| Crystal | Symmetry | System | Theory | Remark | Result |
|---|---|---|---|---|---|
| ZnWO$_{4}$ (110)/MgAl$_{2}$Se$_{4}$ (0001) interface | - | - | ML-r2SCAN+rVV10 with HSE06 band edges | - | barrier height for holes going from ZnWO$_{4}$ to MgAl$_{2}$Se$_{4}$ -3.4 eV |
| In(BiO3)(OBa) | P-1 | - | ML-r2SCAN | - | effective mass of electrons 1.1 m0 |
| ordered K$_{1.5}$Rb$_{0.5}$SnO$_{3}$ | C2/m | - | ML-r2SCAN | - | effective mass of electrons 0.4 m0 |
| Al$_{0.75}$Ga$_{0.25}$As/GaAs heterostructure grown on GaP$_{0.625}$Sb$_{0.375}$(110) | - | - | ML-HSE06+SOC | this method failed a lab check | barrier height for electrons going from Al$_{0.75}$Ga$_{0.25}$As to GaAs -0.4 eV |
| amorphous Sr$_{38.2}$Si$_{7.8}$O$_{53.9}$ | - | - | ML-r2SCAN+rVV10 | a learned potential made the glass | ρ 4.3 g/cm³ |
| Sc$_{3}$FePd$_{12}$ | P4/mmm | - | ML-r2SCAN | - | bare plasma frequency ω$_{pl}$ 3.7 eV |
| Sb2SeO8 | P21/c | (111) surface | ML-r2SCAN | - | surface energy 1.0 J m-2 |
| Ca$_{2}$PdBi$_{3}$ | Cm | - | ML-r2SCAN | - | bulk modulus K 45 GPa |
| ZnGe$_{2}$O$_{5}$ | Cmcm | (101) facet | ML-r2SCAN | - | surface energy 0.8 J m-2 |
| amorphous Ga25Se75 | - | - | an ML model of a learned potential | - | ρ 4.4 g/cm³ |
| BaPt$_{2}$Al | P4/mmm | - | ML-r2SCAN | - | shear modulus μ 29 GPa |
| In$_{2}$AlAsP$_{2}$ | P2$_{1}$ | - | ML-r2SCAN | - | electronic dielectric constant 9 |
| amorphous Ge77Ta23 oxide | - | - | ML-r2SCAN | a learned potential made the glass | E$_{form}$ -2.3 eV atom⁻¹ |
| Cs$_{3}$GaSe$_{3}$ | C2/m | - | ML-HSE06 | - | predicted electronic band gap 3.2 eV |
| Mn$_{3}$Fe$_{4}$(PO$_{4}$)$_{6}$ | P-1 | - | ML-r2SCAN+U | - | effective mass of electrons 18 m0 |
| P21/m HfTe3(001) on C2/m As2Te3(201) | - | - | ML-r2SCAN+rVV10 with HSE06 band edges | this method failed a lab check | n-SBH 0.5 eV |
| IrPdPt$_{3}$Rh | C2/m | - | ML-r2SCAN | - | bare plasma frequency ω$_{pl}$ 5.6 eV |
| La$_{2}$SiO$_{5}$ (010)/SrTiO$_{3}$ (110) interface | - | - | ML-r2SCAN+rVV10 with HSE06 band edges | - | barrier height for holes going from La$_{2}$SiO$_{5}$ to SrTiO$_{3}$ -0.3 eV |
| FeTi35N36 | P4/mmm | neutral N vacancy, N-rich | ML-r2SCAN | - | E$_{form}$ 0.8 eV |
| Ta (110)/SrHfO$_{3}$ (001) | - | - | ML-r2SCAN+rVV10 with HSE06 band edges | - | n-SBH 1.3 eV |
| AgCoCl$_{3}$ | P6$_{3}$/mmc | - | ML-r2SCAN+U and HSE06 | - | electronic dielectric constant 3.5 |
| Sr$_{2}$Be$_{17}$ | R-3m | (0001) facet | ML-r2SCAN+rVV10 | - | surface energy 1.3 J m-2 |
| P-3m1 BaMg2P2(10-11) on P63/mmc MoTe2(0001), fit 2 | - | - | ML-r2SCAN+rVV10 with HSE06 band edges | - | barrier height for holes going from BaMg$_{2}$P$_{2}$ to MoTe$_{2}$ 0.6 eV |
| amorphous SiO2/HfO2 with an oxide layer of 75% Mg and 25% Bi | - | - | ML-r2SCAN | a learned potential made the glass; this method failed a lab check; the HfO2 is largely crystalline | threshold voltage shift -0.52 V |